A fitted model's guesses.

Compound; Space group; Theory; Result
LaHfCu2Ga2; P-6m2; ML-r2SCAN; luminous transmittance of a 10 nm thick film 28.5 %
Cu2RuCa3; Pnma; ML-r2SCAN; elastic constant C11 67 GPa
Ru7Nb3O20; C2; ML-r2SCAN; Ranganathan–Ostoja-Starzewski anisotropy index 0.90
La3CsCBr6; C2/m; ML-r²SCAN+rVV10 shifted to the HSE06 gap; optical anisotropy Δn in the long-wavelength limit 0.33